# Values estimated by a neural network for real and hypothetical materials

With ML-DFT-HSE06, we obtain for Sn on Ga's site in Ga27As26N (space group P1) (remark: further charges may be stable) a (−/0) level relative to the valence band maximum of 1.32 eV.
Calculations on C on the P site (C_P) in Ag₃Sn₂Si₃P₆ (space group I-43m, no. 217) with ML-DFT-HSE06 (remark: further charges may be stable) yield a (−/0) level relative to the valence band maximum of 0.03 eV.
With ML-r2SCAN+rVV10 with HSE06 band edges, we obtain for C vacancy in C3H11NO7P2Zn (space group P-1) (remark: further charges may be stable) a (−/0) level relative to the valence band maximum of 4.83 eV.
Calculations on N on Se's site in Zn3BeSe4 (space group I-42m) with ML-r2SCAN with HSE06 band edges (remark: further charges may be stable) yield a (−/0) level relative to the valence band maximum of 0.09 eV.